Neural-network predictions for possibly hypothetical materials (not simulated directly).

P-3m1 TiTe2(0001) on R-3m LaSb5O12(10-11) was studied in ML-r2SCAN+rVV10 (remark: this method failed a lab check), where its work of interfacial separation equals 0.28 J/m2.
Pnma LaScO3(100) on P-3m1 SrMg2Sb2(0001) was studied in ML-r2SCAN+rVV10 (remark: this method failed a lab check), where its work of interfacial separation equals 1.09 J/m2.
P63mc AlN(11-20) on F-43m InAs(110) was studied in ML-r2SCAN+rVV10 (remark: this method failed a lab check), where its work of interfacial separation equals 0.79 J/m2.
Within ML-r2SCAN+rVV10, F-43m LuNiSb(110) on I4/mcm Ba3TiS5(001) (remark: this method failed a lab check) is found to have a work of interfacial separation of 1.05 J/m2.